ML-DD-RSH-CAM predicts that the As vacancy in As4Cd2PbTi (I-4) (remark: further charges may be stable) has a (0/1-) acceptor level above the valence band of 0.5 eV.

ML-r²SCAN+rVV10 with HSE06 band edges predicts that Ga on N's site in C9H7AgN2 (P21) (remark: further charges may be stable) has a (0/1-) acceptor level above the valence band of 2.4 eV.

ML-r²SCAN+rVV10 with HSE06 band edges gives Se on Br's site in SbBr3 (R-3) (remark: further charges may be stable) a (0/1-) acceptor level above the valence band of 1.0 eV.

ML-HSE06 predicts that the Te vacancy in Al5Sb3Te3 (P42/mbc) (remark: further charges may be stable) has a (0/1-) acceptor level above the valence band of 1.0 eV.

ML-HSE06 predicts that C substituting for Se in AgAs2ScSe6 (P-31c) (remark: further charges may be stable) has a (0/1-) acceptor level above the valence band of 0.8 eV.

ML-HSE06 predicts that the Mg vacancy in GeMgP2 (Pna21) (remark: further charges may be stable) has a (0/1-) acceptor level above the valence band of 0.7 eV.

ML-r²SCAN with HSE06 band edges gives vanadium substituting for Zr in Ag2F2O6Se2Zr (Cmce) (remark: further charges may be stable) a (0/1-) acceptor level above the valence band of 1.6 eV.

ML-r²SCAN with HSE06 band edges gives C substituting for O in CuO2Y (R-3m) (remark: further charges may be stable) a (0/1-) acceptor level above the valence band of 2.2 eV.

ML-r²SCAN with HSE06 band edges predicts that Cd on Ga's site in GaN (P63mc) (remark: further charges may be stable) has a (0/1-) acceptor level above the valence band of 0.6 eV.

ML-r²SCAN with HSE06 band edges gives N on the Ga site in AlGaN2 (Pna21) (remark: further charges may be stable) a (0/1-) acceptor level above the valence band of 2.5 eV.

ML-HSE06 gives Cu substituting for Nb in GdNbO6Ti (P-1) (remark: further charges may be stable) a (0/1-) acceptor level above the valence band of 1.2 eV.

ML-r²SCAN+rVV10 with HSE06 band edges predicts that Mg substituting for Al in chalcopyrite AgAlTe2 (remark: further charges may be stable) has a (0/1-) acceptor level above the valence band of 0.1 eV.

ML-HSE06 predicts that N on As's site in ScAsS3 (Pnma) (remark: further charges may be stable) has a (0/1-) acceptor level above the valence band of 1.2 eV.

ML-r²SCAN with HSE06 band edges gives Sm on La's site in LaOF (P4/nmm) (remark: further charges may be stable; 4f levels left out) a (0/1-) acceptor level above the valence band of 5.8 eV.

ML-HSE06 predicts that Cl substituting for O in Cu2O3S (P21/c) (remark: further charges may be stable) has a (0/1-) acceptor level above the valence band of 1.6 eV.

ML-r2SCAN predicts that Hf substituting for Y in O3Y2 (Ia-3) (remark: further charges may be stable) has a (0/1-) acceptor level above the valence band of 5.3 eV.

ML-r²SCAN with HSE06 band edges gives Mg vacancy in Ag2MgGeSe2S2 (Fmm2) (remark: further charges may be stable) a (0/1-) acceptor level above the valence band of 0.3 eV.

ML-DD-RSH-CAM predicts that F on S's site in K6SeS2 (Immm) (remark: further charges may be stable) has a (0/1-) acceptor level above the valence band of 4.3 eV.

ML-r²SCAN with HSE06 band edges predicts that Ru vacancy in Ag2ZnRuO4 (Pmma) (remark: further charges may be stable) has a (0/1-) acceptor level above the valence band of 0.9 eV.

ML-r²SCAN with HSE06 band edges predicts that the Ga vacancy in Ga2Se2Te (I41md) (remark: further charges may be stable) has a (0/1-) acceptor level above the valence band of 0.7 eV.

ML-HSE06 predicts that Ba substituting for P in P2Rh (P21/c) (remark: further charges may be stable) has a (0/1-) acceptor level above the valence band of 0.2 eV.

ML-r²SCAN with HSE06 band edges gives Li substituting for Be in Be4MgN3 (P-31m) (remark: further charges may be stable) a (0/1-) acceptor level above the valence band of 0.3 eV.

ML-DD-RSH-CAM gives F on the O site in F2O4Y2Zr (Pnma) (remark: further charges may be stable) a (0/1-) acceptor level above the valence band of 6.9 eV.

ML-HSE06 predicts that Sb substituting for Ge in Cu2GeHgS4 (Pmn21) (remark: further charges may be stable) has a (0/1-) acceptor level above the valence band of 1.1 eV.

ML-HSE06 predicts that K on Ba's site in BaSi7N10 (Pc) (remark: further charges may be stable) has a (0/1-) acceptor level above the valence band of 0.7 eV.

ML-HSE06 gives Rh substituting for Mg in CaGeMg (Pnma) (remark: further charges may be stable) a (0/1-) acceptor level above the valence band of 0.0 eV.

ML-DD-RSH-CAM predicts that Li on Sr's site in SrLaSbTe (R3m) (remark: further charges may be stable) has a (0/1-) acceptor level above the valence band of 0.0 eV.

ML-r²SCAN+rVV10 with HSE06 band edges predicts that I on the O site in HIOSr (Pnma) (remark: further charges may be stable) has a (0/1-) acceptor level above the valence band of 2.8 eV.

ML-HSE06 predicts that Ca on Zn's site in ZnBe2Te3 (Cc) (remark: further charges may be stable) has a (0/1-) acceptor level above the valence band of 2.5 eV.

ML-r²SCAN+rVV10 with HSE06 band edges predicts that Sb substituting for Te in Ca4MgTe5 (R3m) (remark: further charges may be stable) has a (0/1-) acceptor level above the valence band of 1.0 eV.

ML-HSE06 predicts that N substituting for P in P2PtSi3 (P1) (remark: further charges may be stable) has a (0/1-) acceptor level above the valence band of 1.0 eV.

ML-HSE06 predicts that Be substituting for Al in Al2O7Si2 (C2/c) (remark: further charges may be stable) has a (0/1-) acceptor level above the valence band of 1.4 eV.